Estimated by a model fitted to DFT

- Al (001) bonded to YB6 (111): ML-r²SCAN+rVV10 (remark: this method has passed no lab check, and failed one on pairs that react) interface separation energy 1.63 J m-2
- Au (001) bonded to ZnTiO3 (10−14): ML-r²SCAN+rVV10 (remark: this method failed a lab check: a work of adhesion's change between two substrates) interface separation energy 0.78 J m-2
- VRh3 (100)/Si3Ge (110) [diamond structure (100)] interface: ML-r²SCAN+rVV10 (remark: this method failed a lab check: work of separation) work of separation per unit area 4.6 J m-2
- BaCu2S2 (100)/CaSe (100) interface: ML-r²SCAN+rVV10 work of separation per unit area 0.99 J m-2
- Mo2B (211)/PbSe (110) interface: ML-r²SCAN+rVV10 (remark: this method failed a lab check: work of separation) work of separation per unit area 1.93 J m-2
- Ag2ZnSiS4 (010)/BaCu2O2 (112) interface: ML-r²SCAN+rVV10 work of separation per unit area 1.01 J m-2
- Ta5N6 (0001)/AlTi4N3 (0001) interface: ML-r²SCAN+rVV10 work of separation per unit area 2.85 J m-2
- P4132 Mo3Al2C(110) on P4132 Ta3Al2C(110): ML-r²SCAN+rVV10 work of separation per unit area 5.84 J m-2
- LaRu2 (111)/K2Pt (111) interface: ML-r²SCAN+rVV10 (remark: this method failed a lab check: work of separation) work of separation per unit area 1.58 J m-2
- RuAl (110)/BaMg2Sb2 (0001) interface: ML-r²SCAN+rVV10 (remark: this method failed a lab check: work of separation) work of separation per unit area 1.95 J m-2
- P-3m1 Ta2C(10-10) on Pnma Ca2Si(001): ML-r²SCAN+rVV10 (remark: this method failed a lab check: work of separation) work of separation per unit area 2.85 J m-2
- Nb4N5 (001)/NbAs2 (20-1) interface: ML-r²SCAN+rVV10 work of separation per unit area 1.43 J m-2
- Zr3Al3C5 (0001)/ThO2 (111) interface: ML-r²SCAN+rVV10 (remark: this method failed a lab check: work of separation) work of separation per unit area 1.32 J m-2
- Al (110)/PdCoO2 (01-12) interface: ML-r²SCAN+rVV10 work of separation per unit area 2.6 J m-2
- Ir (110)/Mo3Al2C (110) interface: ML-r²SCAN+rVV10 work of separation per unit area 5.79 J m-2
- In (101)/cubic GaN (110) interface: ML-r²SCAN+rVV10 (remark: this method failed a lab check: work of separation) work of separation per unit area 1.28 J m-2
- Pm-3m RuAl(100) on Im-3m Cs(100): ML-r²SCAN+rVV10 work of separation per unit area 1.5 J m-2
- t-ZrO2 (001)/MgGeAs2 (001) interface: ML-r²SCAN+rVV10 work of separation per unit area 0.91 J m-2
- Pt3Sn (111) bonded to LaGaO3 (120): ML-r²SCAN+rVV10 (remark: this method failed a lab check: a work of adhesion's change between two substrates) interface separation energy 1.31 J m-2
- Cr (100)/Zr3Si (100) interface: ML-r²SCAN+rVV10 work of separation per unit area 2.94 J m-2
- Rh (110)/CuAu (101) interface: ML-r²SCAN+rVV10 work of separation per unit area 3.33 J m-2
- Na (100)/orthorhombic SrZrO3 (010) interface: ML-r²SCAN+rVV10 (remark: this method failed a lab check: work of separation) work of separation per unit area 0.95 J m-2
- LaOBr (001)/KLaS2 (10-14) interface: ML-r²SCAN+rVV10 work of separation per unit area 0.25 J m-2
- WB (112)/Cu (111) interface: ML-r²SCAN+rVV10 work of separation per unit area 3.45 J m-2
- TaMoN (001)/LaCd (110) interface: ML-r²SCAN+rVV10 work of separation per unit area 1.75 J m-2
- Re (0001) bonded to quartz-structured GeO2 (0001): ML-r²SCAN+rVV10 (remark: this method failed a lab check: a work of adhesion's change between two substrates) interface separation energy 0.67 J m-2
- R-3m RbLaS2(0001) on F-43m GaP(111)B: ML-r²SCAN+rVV10 work of separation per unit area 0.56 J m-2
- BaNbO3 (100)/NdTe (100) interface: ML-r²SCAN+rVV10 work of separation per unit area 1.29 J m-2
- WSi2 (110)/Cu2SnTe3 (101) interface: ML-r²SCAN+rVV10 work of separation per unit area 1.69 J m-2
- P63/mmc Ti3SiC2(0001) on P-3m1 Ta2C(0001): ML-r²SCAN+rVV10 work of separation per unit area 6.07 J m-2
- NbIr (100)/YCo5 (0001) interface: ML-r²SCAN+rVV10 work of separation per unit area 4.59 J m-2
- Ti3AlC2 (0001)/PrAlO3 (0001) interface: ML-r²SCAN+rVV10 (remark: this method failed a lab check: work of separation) work of separation per unit area 2.1 J m-2